| crystal | space group | case | theory | remark | result |
|---|---|---|---|---|---|
| FrK₃Tl₂Ga₆S₁₂ | Pmm2, No. 25 | - | ML-r2SCAN+rVV10 | - | hole effective mass 1.8 m_0 |
| K₂WO₄ (dipotassium tungstate) | Pnma, No. 62 | (013)-oriented surface | ML-r2SCAN+rVV10 | - | surface formation energy 0.4 J/m^2 |
| BaMgSiS4 | Pnma | - | ML-r²SCAN | - | bulk modulus 43 GPa |
| TiCo7 | Im-3m | - | ML-r2SCAN, from the Fermi surface | - | average plasma frequency 4.4 eV |
| Hf₃SnO₈ | P2/c, No. 13 | - | ML-HSE06, on the structure from r2SCAN+U+rVV10 | - | high-frequency dielectric constant ε∞ 4.1 |
| (112̄)-oriented Ba₁₁BiSb₅Te₉ surface | Cc, No. 9 | - | ML-r2SCAN+rVV10 | - | ionisation energy 3.9 eV |
| Ba6Ni2Au3O16 | Cc | (010) surface, from the bulk band edges | ML-r2SCAN+U | - | ionisation energy 4.5 eV |
| (0001)-oriented TlScGeCl₆ surface | P312, No. 149 | - | ML-r2SCAN+rVV10 | - | surface formation energy 0.1 J/m^2 |
| Cd₂SeTe (001)–VRh interface | - | - | ML-r2SCAN with HSE06 band edges | this method failed a lab check | n-type Schottky barrier height 0.1 eV |
| C₂₄H₁₆Au₂N₈Pt | Fmm2, No. 42 | - | ML-r2SCAN+rVV10 | - | estimated VBM–CBM gap 2.0 eV |
| Mg | I4/mmm | dilute Sc solute | ML-r²SCAN | - | solution enthalpy referenced to the pure solute element 0.1 eV |
| ZrGa2 on ZnO(000-1) | - | - | ML-r2SCAN with HSE06 band edges | this method failed a lab check | n-type Schottky barrier height 0.1 eV |